interface between ZrNi3 and diamond(100); ML-r2SCAN with HSE06 band edges (remark: this method failed a lab check); E_c − E_F at the interface: 4.30 eV
Hf2S (space group I41/amd), (101) surface; ML-r2SCAN+rVV10; work function φ: 3.50 eV
P1 Sn1 Sr4 (space group P4/mmm); ML-r²SCAN; shear modulus μ: 18.5 GPa
F11 Sb2 Sr1 (space group Ibam); ML-r²SCAN; estimated band gap: 0.00 eV
Al4CuN2 (space group Cmcm); ML-r²SCAN; Drude plasma energy ħΩ_p: 4.03 eV
GaN with an a-Ba0.9Lu0.1O1.05 overlayer; ML-r2SCAN with hybrid band edges (remark: a learned potential made the glass; this method failed a lab check); conduction band offset of the insulator with respect to the semiconductor: 0.78 eV
amorphous Si78V12Y10 oxynitride with 21% N; ML-HSE (remark: a learned potential made the glass); estimated energy gap including band tails: 3.66 eV
B-terminated aluminium diboride-structured ScB2(11−21) covered by Hf(0001); ML-r2SCAN+rVV10 (remark: this method failed a lab check); work of separation (WoS): 5.18 J/m2
cubic CuI(110)/orthorhombic WP2(111) interface; ML-r2SCAN+rVV10 (remark: this method failed a lab check); work of interfacial separation: 0.82 J/m2
Fm-3m Pb(100) on Pn-3m SiC2N4(100); ML-r2SCAN+rVV10 with HSE06 band edges (remark: this method failed a lab check); E_c − E_F at the interface: 3.26 eV
interface between crystalline V3IrN4 and a-HfSiO4, with 7 O/nm² at the interface; ML-r²SCAN (remark: a learned potential made the glass; this method failed a lab check); EWF: 6.02 eV
junction between In0.6875Al0.3125As0.75P0.25 and Al0.5Ga0.5As0.5625Sb0.4375, (110) orientation, at the in-plane lattice constant of InP; ML-HSE06 with spin–orbit coupling (remark: this method failed a lab check); conduction band offset of the second layer with respect to the first layer: 0.51 eV
interface between crystalline TiN and a-HfO2; ML-r²SCAN (remark: a learned potential made the glass; this method failed a lab check); EWF: 3.67 eV
C18H22N4O8 (space group P-1), C vacancy diffusion, ion charge: 2, path: the easiest; ML-HSE06 on a learned potential's paths; E_mig: 1.04 eV
In0.1875Ga0.8125As0.6875Sb0.3125/In0.9375Ga0.0625P on In0.375Al0.625As(001); ML-HSE06 with spin–orbit coupling (remark: this method failed a lab check); valence band offset of the first layer with respect to the second layer: 0.78 eV
As3 Cs2 In2 O4 Y1 (space group P-1); ML-r2SCAN+rVV10; m_e*: 0.51 m_0